Machine-learning estimates, not calculations

SiC (P63mc), Na migration by the vacancy mechanism, 4H, on Si's site, paired with a vacancy of Si, charge +1; estimated r2SCAN; hopping barrier for long-range diffusion: 4.82 eV
monoclinic HfO2, 0 state of Te_O + V_O complex; ML-estimated r2SCAN; migration barrier: 3.43 eV
ZrO2, Ni interstitial carrying total charge 0, tetragonal; ML-r2SCAN; migration barrier: 1.37 eV
ZnTe (F-43m), Ti(Zn) diffusing via V(Zn) in the 0 charge state, zinc-blende; ML-r2SCAN; migration barrier: 1.4 eV
MgO, P on O moving with a neighbouring V_O with charge 0, rock-salt; estimated r2SCAN; migration enthalpy: 3.9 eV
ZnO (P63mc), Ti migration by the interstitial mechanism, wurtzite, charge +1; ML-estimated r2SCAN; energy barrier for diffusion (excluding formation): 0.94 eV
LaAlO3 (R-3c), mobile interstitial Mo in the +2 charge state, rhombohedral; ML-estimated r2SCAN; activation energy for migration: 1.63 eV
Si3N4 (P63/m), Ge migration by the interstitial mechanism, β-phase, charge -2; estimated HSE06; kinetic barrier to long-range diffusion: 0.4 eV